This document contains no calculations or measurements, only machine-learned estimates of what each named method would give. Some random noise has been added.

The surrogate r2SCAN data give the dopant segregation energy (positive if the dopant prefers the semiconductor interior to every interface site) for hafnium at an interstitial site at the SiGe(001) face beneath a layer of trivanadium silicide (remark: an idealized interface) as about -2.75 eV.
The surrogate r2SCAN value of the bulk-to-interface segregation energy for substitutional carbon on the Si site located at the silicon(111)/TiNi3 (relaxed from COD 1010452) boundary (remark: an idealized interface) is -0.56 eV.
Result for one lithium atom in an interstitial position at the interface between ruthenium (hcp) and SiGe(110) (remark: an idealized interface), surrogate r2SCAN level, segregation energy (negative when the best interface site is more stable than a site inside the semiconductor): about -1.2 eV.
Modelling Cu3Se2 on silicon(001) with the copper interstitial at the interface (remark: an idealized interface) with surrogate r2SCAN, one finds that the segregation energy (dopant energy at the best interface site minus that inside the semiconductor) is -1.1 eV.
The surrogate r2SCAN data give the interface segregation energy for lanthanum on germanium(110) with sulfur occupying one Ge site at the interface (remark: an idealized interface) as about -3.9 eV.
We consider one germanium atom in place of a host Si atom at an interface site in the tungsten digermanide/silicon(110) stack (remark: an idealized interface), for which the surrogate r2SCAN minimum segregation energy (interface minus semiconductor interior, at the most favourable site) is -0.03 eV.
Surrogate r2SCAN segregation energy (final minus initial energy as the dopant leaves the semiconductor interior for the best interface site) for a substitutional beryllium atom at the interface of silicon(001) with an overlayer of tungsten (remark: an idealized interface): -1.93 eV.
At the surrogate r2SCAN level, the segregation energy per atom (most stable interface position minus a position inside the semiconductor) for an interstitial fluorine atom at an interface site in the Yb3Ge5/germanium(111) stack (remark: an idealized interface) is -2.7 eV.
Property: interface segregation energy (referenced to the dopant inside the semiconductor, negative if the best interface site attracts it); system: an interstitial copper atom at the boundary between silicon(111) and a film of lead (fcc) (remark: an idealized interface); surrogate r2SCAN value: about -1.3 eV.
Estimated dopant segregation energy (best interface site relative to the semiconductor interior, negative if the interface is preferred) for strontium (fcc) on silicon(111) with selenium on a host lattice site at the interface (remark: an idealized interface) (surrogate r2SCAN): -2.6 eV.
For a system consisting of the HfRu/silicon(001) interface with tin occupying one Si site (remark: an idealized interface), the surrogate r2SCAN best-site segregation energy is -0.6 eV.
In surrogate r2SCAN, the dopant segregation energy (positive if the dopant prefers the semiconductor interior to every interface site) associated with hydrogen at an interstitial site at the interface of germanium(110) with an overlayer of Zr5Si3 (Mn5Si3 type) (remark: an idealized interface) is -1.8 eV.
The interfacial segregation energy for an interface between rhodium (fcc) and silicon(111) containing an extra sulfur atom between lattice sites (remark: an idealized interface), according to surrogate r2SCAN, is -1.7 eV.
